ML-DFT-r2SCAN predicts that Ca3Ru2O7 (bilayer calcium ruthenate) (Ccce, #68) (remark: without LO-TO splitting) has a top optical phonon of 681 cm⁻¹.
an ML model of a dielectric-dependent hybrid + SOC gives the BaTi0.25Hf0.75O3–Ag0.5K0.5TaO3 heterointerface grown on La0.5Bi0.5LuO3(001) (remark: this method failed a lab check) a hole barrier from the first layer into the second of -0.35 eV.
ML-r2SCAN+rVV10 gives a Pd3S(001)/Rb2Se3(110) stack (remark: this method failed a lab check) a work of separation of 1.11 J/m².
ML-DFT-r2SCAN gives MgPd2Ga (P4/mmm, #123) a plasma frequency of 7.32 eV.
ML-DFT-r2SCAN gives K in Ag at 450 K a free energy of segregation to grain boundaries of -0.88 eV.
ML-DFT-PBEsol gives Zr2SnSb(131) (Cmcm, #63) a work function of 4.12 eV.
ML-DFT-r2SCAN gives ordered TiIn0.5Ga0.5Pd2 (R-3m, #166) an estimated band gap of 0.00 eV.
ML-r2SCAN+U, with HSE06's ε∞ gives CaLaFeWO6 (Pc, #7) a static permittivity of 26.8.
ML-DFT-r2SCAN predicts that TiPd3Al4(103) (P4/mmm, #123) has a surface energy of 1.59 J/m².
ML-DFT-HSE06 predicts that Al_i in RbAlH4 (P42/nmc, #137) (remark: further charges may be stable) has a transition level above valence band (+1/0) of 4.06 eV.
ML-r2SCAN+U gives CoOH (Pmn21, #31) an estimated band gap of 2.09 eV.
ML-r2SCAN+rVV10 gives a-Zn0.5Mg0.5O (remark: a learned potential made the glass) a formation energy of -2.15 eV/atom.
ML-DFT-r2SCAN gives LaCo2B2C (I4/mmm, #139) a resistivity at 300 K of 22.9 μΩ cm.
ML-DFT-r2SCAN gives Ac2SeS2 (Immm, #71) a mean lattice thermal conductivity with one isotope of each element at 300 K by the Boltzmann equation in r2SCAN of 4.4 W/(m K).
ML-DD-r2SCANH with spin-orbit coupling gives Ba6MgIn10Ir6Se31 (P-1, #2) an estimated band gap of 1.76 eV.
ML-HSE06 + SOC gives the InP0.5625As0.4375–In0.875Ga0.125As0.375P0.625 heterointerface grown on InP(110) (remark: this method failed a lab check) an electron barrier from the first layer into the second of 0.01 eV.
ML-DFT-r2SCAN gives TiWSi(101) (Pnma, #62) a work function of 4.08 eV.
ML-DFT-r2SCAN gives Fe3Al2O(221) (P4132, #213) a work function of 4.15 eV.
ML-r2SCAN+rVV10 gives a-K2O-SnO2-GeO2-SiO2 (22.7 mol% SnO2, 15.2 mol% GeO2 and 10.6 mol% SiO2, balance K2O) (remark: a learned potential made the glass) a formation energy of -2.05 eV/atom.
ML-DFT-r2SCAN gives F in Au at 750 K a free energy of segregation to grain boundaries of -0.43 eV.
ML-DFT-r2SCAN gives Ba7SrNdBi7B8O32 (P1, #1) (remark: without LO-TO splitting) a top optical phonon of 1360 cm⁻¹.
ML-r2SCAN, from the Fermi surface predicts that Y2NbMoN3 (Pbam, #55) has a mean plasma frequency of 2.98 eV.
ML-r2SCAN+rVV10 gives C12H12F5NO4Ti (P-1, #2) an energy of formation of -0.82 eV per atom.
ML-DFT-HSE06 gives Y3Ir5N8 (C2, #5) an estimated band gap of 0.35 eV.